Estimated by a model fitted to DFT

| formula | method | remark | work of separation [J/m²] |
|---|---|---|---|
| Pm-3m Ca3SnO(100) on Pm-3m Ca3BiN(100) | surrogate r2SCAN+rVV10 | - | 2.36 |
| CoSi(111) with a Rh(111) overlayer | surrogate r2SCAN+rVV10 | - | 4.4 |
| I4/mcm CuAl2(110) on C2/m CoGe(110) | surrogate r2SCAN+rVV10 | - | 3.26 |
| SrGa₂Te₄(010) with a Ni₂In₃(0001) overlayer | surrogate r2SCAN+rVV10 | this method failed a lab check: work of separation | 0.64 |
| KBrO₃(11-20) with an Y₆WO₁₂(10-11) overlayer | surrogate r2SCAN+rVV10 | - | 0.98 |
| RuAl(110) with an AlB₂(0001) overlayer | surrogate r2SCAN+rVV10 | - | 4.51 |
| Ta₂GaC(0001) with a Pa(110) overlayer | surrogate r2SCAN+rVV10 | - | 4.64 |
| Zr(0001) on C(0001) (graphite structure) | surrogate r2SCAN+rVV10 | this method failed its lab check | 1.19 |
| GaAs(110) with a Mo(110) overlayer | surrogate r2SCAN+rVV10 | this method failed a lab check: work of separation | 2.67 |
| Al₂TiO₅(010) with a β-W(110) overlayer | surrogate r2SCAN+rVV10 | this method failed a lab check: work of separation | 1.95 |
| SrN₆(001) with an AcOCl(001) overlayer | surrogate r2SCAN+rVV10 | - | 0.5 |
| I-42d CuAlTe2(001) on Pm-3m BaSnO3(110) | surrogate r2SCAN+rVV10 | - | 1.53 |
| P63/mmc Zr(0001) on Pnma LaInO3(100) | surrogate r2SCAN+rVV10 | this method failed a lab check: work of separation | 3.7 |
| AgBr(111) with a LaPb₃(111) overlayer | surrogate r2SCAN+rVV10 | this method failed a lab check: work of separation | 0.9 |
| Nd₂O₂Se(0001) with an IrSi(011) overlayer | surrogate r2SCAN+rVV10 | this method failed a lab check: work of separation | 1.55 |
| Fm-3m MgS(100) on Pnma CsPbBr3(010) | surrogate r2SCAN+rVV10 | - | 0.42 |